Surrogate-model predictions

crystal  case  method  result
ferroelectric orthorhombic hafnium dioxide  Al_Hf-O_i pair  estimated DFT-HSE06  binding energy (positive if they attract) (Al_Hf(0) + O_i(+2) → Al_Hf–O_i(+2)) 1.23 eV
theta-aluminium oxide  Cl_O-O_Al pair  estimated DFT-HSE06  binding energy (positive if they attract) (Cl_O(+1) + O_Al(-2) → Cl_O–O_Al(-1)) 3.33 eV
4H-silicon carbide  Ga_Si-Te_Si pair  ML-estimated DFT-HSE06  binding energy (positive if they attract) (Ga_Si(-1) + Te_Si(0) → Ga_Si–Te_Si(-1)) 0.13 eV